# ML estimates for real and hypothetical materials (not simulated directly)

When CoNb2O6 (C2/c) (at 300 K) is calculated with ML-r²SCAN+U, the Wigner coherence term as a percentage of total κL is 12.
We ran ML-DFT-r2SCAN on MgNi₃O₄ (I4/mmm, tetragonal) (at 300 K) and found that its Wigner coherence term as a percentage of total κL is 1.